Surrogate-model predictions

## Si (silicon), Pd–C complex (PdSi–CSi)
ML-predicted hybrid DFT (HSE06) results
binding energy (> 0 is attractive) for Fermi level in the middle of the gap: 0.62 eV

## A-lanthana, Be–Ag complex (Be<sub>i</sub>–Ag<sub>La</sub>)
surrogate hybrid DFT (HSE06) results
binding energy (> 0 is attractive) for neutral defects: 6.86 eV

## Si2N2O (space group Cmc21), interstitial Cu next to interstitial vanadium (V, which isn't a vacancy)
surrogate hybrid DFT (HSE06) results
binding energy (> 0 is attractive) for Cu<sub>i</sub><sup>0</sup> + vanadium<sub>i</sub><sup>0</sup> ⇌ (Cu<sub>i</sub>-vanadium<sub>i</sub>)<sup>0</sup>: 1.9 eV

## alpha-quartz germania (space group P3<sub>1</sub>21, no. 152), N–Ag complex (NO–AgGe)
surrogate hybrid DFT (HSE06) results
binding energy (> 0 is attractive) for Ag<sub>Ge</sub><sup>-</sup> + N<sub>O</sub><sup>0</sup> ⇌ (Ag<sub>Ge</sub>-N<sub>O</sub>)<sup>-</sup>: 2.14 eV

## ZrSiO4 (space group I41/amd), Al on Zr's site next to interstitial Cl
surrogate hybrid DFT (HSE06) results
binding energy (> 0 is attractive) for Al<sub>Zr</sub><sup>-</sup> + Cl<sub>i</sub><sup>+</sup> ⇌ (Al<sub>Zr</sub>-Cl<sub>i</sub>)<sup>0</sup>: 1.46 eV

## GaAs (gallium arsenide), In–Be complex (InGa–BeGa)
surrogate hybrid DFT (HSE06) results
binding energy (> 0 is attractive) for Be<sub>Ga</sub><sup>-</sup> + In<sub>Ga</sub><sup>0</sup> ⇌ (Be<sub>Ga</sub>-In<sub>Ga</sub>)<sup>-</sup>: 0.02 eV

## InGaZnO<sub>4</sub> (IGZO) (space group P2/m, no. 10), Ta–As complex (TaZn–AsZn), ordered alloy structure
ML-hybrid DFT (HSE06) results
binding energy (> 0 is attractive) for As<sub>Zn</sub><sup>+</sup> + Ta<sub>Zn</sub><sup>2+</sup> ⇌ (As<sub>Zn</sub>-Ta<sub>Zn</sub>)<sup>3+</sup>: -0.35 eV

## ZnTe (zinc telluride), Cl–As complex (ClTe–AsZn)
surrogate hybrid DFT (HSE06) results
binding energy (> 0 is attractive) for As<sub>Zn</sub><sup>-</sup> + Cl<sub>Te</sub><sup>+</sup> ⇌ (As<sub>Zn</sub>-Cl<sub>Te</sub>)<sup>0</sup>: 1.09 eV

## GaN (gallium nitride), Mo–La complex (MoGa–LaGa)
estimated hybrid DFT (HSE06) results
binding energy (> 0 is attractive) for La<sub>Ga</sub><sup>0</sup> + Mo<sub>Ga</sub><sup>2+</sup> ⇌ (La<sub>Ga</sub>-Mo<sub>Ga</sub>)<sup>2+</sup>: 0.25 eV

## α-Al2O3 (space group R-3c), interstitial K next to interstitial N
ML-predicted hybrid DFT (HSE06) results
binding energy (> 0 is attractive) for K<sub>i</sub><sup>+</sup> + N<sub>i</sub><sup>0</sup> ⇌ (K<sub>i</sub>-N<sub>i</sub>)<sup>+</sup>: 0.37 eV

## zinc-blende silicon carbide, Na–N complex (Na<sub>i</sub>–N<sub>Si</sub>)
ML-hybrid DFT (HSE06) results
binding energy (> 0 is attractive) for N<sub>Si</sub><sup>0</sup> + Na<sub>i</sub><sup>+</sup> + e⁻ ⇌ (N<sub>Si</sub>-Na<sub>i</sub>)<sup>0</sup>: 0.98 eV

## beta-gallium(III) oxide, vacancy–Mo complex (VGa–MoGa)
ML-hybrid DFT (HSE06) results
binding energy (> 0 is attractive) for Fermi level at the conduction band minimum: 0.49 eV

## bixbyite indium(III) oxide (space group Ia-3, no. 206), vacancy–Hf complex (VO–HfIn)
estimated hybrid DFT (HSE06) results
binding energy (> 0 is attractive) for Hf<sub>In</sub><sup>+</sup> + V<sub>O</sub><sup>+</sup> + e⁻ ⇌ (Hf<sub>In</sub>-V<sub>O</sub>)<sup>+</sup>: -0.56 eV

## 2H-WS2 (space group P63/mmc), Cl on S's site next to Ga on W's site
ML-estimated hybrid DFT (HSE06) results
binding energy (> 0 is attractive) for Cl<sub>S</sub><sup>+</sup> + Ga<sub>W</sub><sup>3-</sup> ⇌ (Cl<sub>S</sub>-Ga<sub>W</sub>)<sup>2-</sup>: 2.03 eV

## GaSb (gallium antimonide), C–Be complex (CGa–BeGa)
ML-hybrid DFT (HSE06) results
binding energy (> 0 is attractive) for Be<sub>Ga</sub><sup>-</sup> + C<sub>Ga</sub><sup>+</sup> ⇌ (Be<sub>Ga</sub>-C<sub>Ga</sub>)<sup>0</sup>: 0.19 eV

## CaF<sub>2</sub> (calcium fluoride) (space group Fm-3m, no. 225), Te–P complex (TeF–PF)
ML-estimated hybrid DFT (HSE06) results
binding energy (> 0 is attractive) for Fermi level at the conduction band minimum: 0.19 eV

## AlN (aluminum nitride), W–As complex (WAl–AsN)
ML-estimated hybrid DFT (HSE06) results
binding energy (> 0 is attractive) for As<sub>N</sub><sup>0</sup> + W<sub>Al</sub><sup>2+</sup> ⇌ (As<sub>N</sub>-W<sub>Al</sub>)<sup>2+</sup>: 0.84 eV

## monoclinic ZrO2 (space group P21/c), Si on Zr's site next to interstitial Zr
ML-estimated hybrid DFT (HSE06) results
binding energy (> 0 is attractive) for neutral defects: 2.24 eV

## romarchite (tin monoxide), Be–Ga complex (Be<sub>i</sub>–Ga<sub>Sn</sub>)
surrogate hybrid DFT (HSE06) results
binding energy (> 0 is attractive) for Ga<sub>Sn</sub><sup>-</sup> + Be<sub>i</sub><sup>2+</sup> ⇌ (Ga<sub>Sn</sub>-Be<sub>i</sub>)<sup>+</sup>: 0.92 eV

## ZnO (zinc oxide), N–Ga complex (N<sub>i</sub>–Ga<sub>O</sub>)
ML-estimated hybrid DFT (HSE06) results
binding energy (> 0 is attractive) for Ga<sub>O</sub><sup>+</sup> + N<sub>i</sub><sup>-</sup> ⇌ (Ga<sub>O</sub>-N<sub>i</sub>)<sup>0</sup>: 1.66 eV

## CdTe (cadmium telluride), H–Zn complex (H<sub>i</sub>–Zn<sub>Cd</sub>)
ML-estimated hybrid DFT (HSE06) results
binding energy (> 0 is attractive) for neutral defects: 0.24 eV

## hexagonal boron nitride, Cr–Nb complex (Cr<sub>i</sub>–Nb<sub>B</sub>)
estimated hybrid DFT (HSE06) results
binding energy (> 0 is attractive) for Nb<sub>B</sub><sup>0</sup> + Cr<sub>i</sub><sup>+</sup> ⇌ (Nb<sub>B</sub>-Cr<sub>i</sub>)<sup>+</sup>: 1.61 eV

## Ge (germanium), Zn–Cu complex (ZnGe–CuGe)
ML-hybrid DFT (HSE06) results
binding energy (> 0 is attractive) for Cu<sub>Ge</sub><sup>-</sup> + Zn<sub>Ge</sub><sup>2-</sup> + 2 h⁺ ⇌ (Cu<sub>Ge</sub>-Zn<sub>Ge</sub>)<sup>-</sup>: 0.58 eV

## low quartz (silica), Na–Ga complex (NaSi–GaSi)
surrogate hybrid DFT (HSE06) results
binding energy (> 0 is attractive) for Fermi level at the valence band maximum: 1.54 eV

## ZnSe (zinc selenide), vacancy–Sn complex (VSe–SnZn)
ML-hybrid DFT (HSE06) results
binding energy (> 0 is attractive) for Sn<sub>Zn</sub><sup>0</sup> + V<sub>Se</sub><sup>0</sup> + e⁻ ⇌ (Sn<sub>Zn</sub>-V<sub>Se</sub>)<sup>-</sup>: 1.6 eV

## HfZrO<sub>4</sub> (HZO) (space group Pc, no. 7), Be–Al complex (BeHf–AlZr), ordered alloy structure
ML-hybrid DFT (HSE06) results
binding energy (> 0 is attractive) for Al<sub>Zr</sub><sup>-</sup> + Be<sub>Hf</sub><sup>2-</sup> ⇌ (Al<sub>Zr</sub>-Be<sub>Hf</sub>)<sup>3-</sup>: 0.03 eV

## InP (indium phosphide), O–B complex (OP–BIn)
ML-estimated hybrid DFT (HSE06) results
binding energy (> 0 is attractive) for B<sub>In</sub><sup>0</sup> + O<sub>P</sub><sup>0</sup> ⇌ (B<sub>In</sub>-O<sub>P</sub>)<sup>0</sup>: 0.36 eV

## monoclinic hafnia (space group P2<sub>1</sub>/c, no. 14), Mn–N complex (Mn<sub>i</sub>–N<sub>O</sub>)
estimated hybrid DFT (HSE06) results
binding energy (> 0 is attractive) for Fermi level at the host's own trapped hole's level: -3.93 eV

## β-silicon nitride (space group P6<sub>3</sub>/m, no. 176), Li–Ta complex (Li<sub>i</sub>–Ta<sub>Si</sub>)
ML-predicted hybrid DFT (HSE06) results
binding energy (> 0 is attractive) for Fermi level at the conduction band minimum: 1.02 eV

## HfSiO<sub>4</sub> (hafnium silicate) (space group I4<sub>1</sub>/amd, no. 141), Zn–Si complex (ZnSi–SiHf)
surrogate hybrid DFT (HSE06) results
binding energy (> 0 is attractive) for Si<sub>Hf</sub><sup>0</sup> + Zn<sub>Si</sub><sup>2-</sup> ⇌ (Si<sub>Hf</sub>-Zn<sub>Si</sub>)<sup>2-</sup>: 0.84 eV

## rhombohedral perovskite LAO, N–C complex (NO–CLa)
ML-hybrid DFT (HSE06) results
binding energy (> 0 is attractive) for neutral defects: 3.31 eV

## wurtzite beryllium oxide, Zr–Ta complex (ZrBe–TaBe)
ML-predicted hybrid DFT (HSE06) results
binding energy (> 0 is attractive) for Ta<sub>Be</sub><sup>+</sup> + Zr<sub>Be</sub><sup>+</sup> ⇌ (Ta<sub>Be</sub>-Zr<sub>Be</sub>)<sup>2+</sup>: 0.46 eV